Within ML-r²SCAN, Ca3Zr2Ge4S15 (P21) is found to have an estimated VBM–CBM gap of 2.0 eV.
Within ML-r²SCAN, Ti₅Bi₃S (P6₃/mcm, no. 193) is found to have a bulk modulus K of 101 GPa.